However they are worded, all statements below give machine-learned estimates of the named method's results, not calculations or measurements. Some random noise has been added.

The segregation energy per atom (most stable interface position minus a position inside the semiconductor) that estimated r2SCAN assigns to an extra Ag atom between lattice sites at the junction of ScRh$_3$ and SiGe (001) (remark: an idealized interface) is about -1.9 eV.
For the interface segregation energy (referenced to the dopant inside the semiconductor, negative if the best interface site attracts it) of V$_3$Ge on SiGe (001) with one Zn atom in an interstitial position at the interface (remark: an idealized interface), estimated r2SCAN yields about -2.0 eV.
The estimated r2SCAN data give the segregation energy (energy change on moving the dopant from inside the semiconductor to its most stable interface site) for a substitutional Zn atom sitting between the Ta$_5$Si$_3$ (relaxed from COD 1528331) film and the Ge (001) surface (remark: an idealized interface) as about -1.3 eV.
Within the estimated r2SCAN approximation, the segregation energy per atom (most stable interface position minus a position inside the semiconductor) for the PtGe$_2$/Ge (001) heterointerface hosting Se occupying one Ge site (remark: an idealized interface) takes the value -2.5 eV.
The estimated r2SCAN value of the best-site segregation energy (interface minus semiconductor interior) for P on the Si sublattice at the interface that Si (110) forms with ScAg (relaxed from COD 1509537) (remark: an idealized interface) is -1.5 eV.
In estimated r2SCAN, the interface segregation energy associated with an interstitial Pt atom at an interface site in the amorphous Al$_2$Mg$_2$O$_5$/Si (001) stack (remark: an idealized interface; a learned potential made the glass) is about -1.2 eV.
The entry for the Er$_3$Si$_5$/Ge (110) interface with Ti at an interstitial site (remark: an idealized interface) records the estimated r2SCAN bulk-to-interface segregation energy as -3.1 eV.
Estimated segregation energy per atom (most stable interface position minus a position inside the semiconductor) for an interstitial Zn atom at the junction of amorphous HfTiO$_4$ and Si (001) (remark: an idealized interface; a learned potential made the glass) (estimated r2SCAN): about -1.20 eV.
The entry for an extra H atom between lattice sites in the interfacial region of amorphous Lu$_{0.8}$Ti$_{0.2}$O$_{1.6}$/Si (001) (remark: an idealized interface; a learned potential made the glass) records the estimated r2SCAN segregation energy (energy change on moving the dopant from inside the semiconductor to its most stable interface site) as -1.1 eV.
Entry for one S atom in an interstitial position where V$_3$Rh meets Ge (111) (remark: an idealized interface): estimated r2SCAN bulk-to-interface transfer energy (dopant energy at the best interface site minus that in the semiconductor) = -2.6 eV.
The solute segregation energy (energy with the dopant at its preferred interface site less that with it in the semiconductor) that estimated r2SCAN assigns to an interface between amorphous Al$_2$Hf$_2$O$_7$ and Si (001) containing the Ag_i defect (remark: an idealized interface; a learned potential made the glass) is -0.62 eV.
The estimated r2SCAN segregation energy for substitutional Sb placed at the MnSi-on-SiGe (001) interface (remark: an idealized interface) is -0.21 eV.
Estimated interface segregation energy (referenced to the dopant inside the semiconductor, negative if the best interface site attracts it) for Bi on Ge (111) with a single Al atom replacing Ge at the interface (remark: an idealized interface) (estimated r2SCAN): about 0.0 eV.
The short answer is that the estimated r2SCAN segregation energy for the Ag/Ge (001) interface with the Fe interstitial (remark: an idealized interface) is -1.33 eV.
We report the estimated r2SCAN segregation energy (final minus initial energy as the dopant leaves the semiconductor interior for the best interface site) for the Zn_i defect in the interfacial region of Ir/Si (110) (remark: an idealized interface) as -2.5 eV.
If estimated r2SCAN is used for a single Nb interstitial at the interface that Ge (110) forms with LaSi (FeB type) (remark: an idealized interface), the resulting dopant segregation energy (positive if the dopant prefers the semiconductor interior to every interface site) is -3.10 eV.
This section concerns a single N interstitial at the interface between Ga and Si (111) (remark: an idealized interface), whose interfacial segregation energy in estimated r2SCAN is -1.0 eV.
Our estimated r2SCAN estimate of the dopant segregation energy (best interface site relative to the semiconductor interior, negative if the interface is preferred) for the Al-on-Ge substitution at the interface that Ge (001) forms with amorphous TiZrO$_4$ (remark: an idealized interface; a learned potential made the glass) is -1.60 eV.
